Neural-network predictions

Q: What does ML-r²SCAN give for ZnTi3O7 in #148?
A: The compression modulus is 186 GPa.

Task: estimate the ML-r²SCAN result for TiRu5Ni4 in #123.
Answer: compression modulus 260 GPa

Task: estimate the ML-r2SCAN+rVV10 result for Li3NbTe4 in #121.
Answer: compression modulus 18.0 GPa

Q: What does ML-r2SCAN+U give for Ac2CuO4 in #129?
A: The compression modulus is 131 GPa.